A fitted model's guesses for real and hypothetical materials

Formula	Space group	Case	Theory	Remark	Result
Ir<sub>2</sub>CsP<sub>2</sub>	C2/m, no. 12	(11-1) facet	ML-r2SCAN	-	surface energy 0.59 J m⁻²
Sc<sub>2</sub>Sb on a 6H-SiC(0001) substrate	-	-	ML-r2SCAN with HSE06 band edges	this method failed a lab check	n-type barrier height 0.86 eV
Nb2Pt3Se8	Pbam	-	ML-HSE06	-	estimated bandgap 1.01 eV
amorphous As29Ge15Si10Se31S15	-	-	ML-r2SCAN+D3	a learned potential made the glass	ΔE<sub>f</sub> -0.16 eV atom⁻¹
Mg<sub>2</sub>HoN<sub>9</sub>	R-3m, no. 166	-	ML-r2SCAN	-	formation energy per atom -0.39 eV atom⁻¹
Hf<sub>3</sub>SiO<sub>8</sub>	I-42m, no. 121	Vac<sub>Hf</sub> center	ML-HSE06	further charges may be stable	ε(-1/0) − E<sub>v</sub> 1.61 eV
perovskite Ti<sub>3</sub>AlN(110) on a 4H-CdBr<sub>2</sub>(0001) [4H polytype] substrate	-	-	ML-r2SCAN+rVV10 with HSE06 band edges	this method failed a lab check	n-type barrier height 0.26 eV
amorphous Al48La42Ta10 oxide	-	-	ML-r2SCAN with HSE06's shift	a learned potential made the glass; this method failed a lab check	estimated E<sub>Tauc</sub> 5.49 eV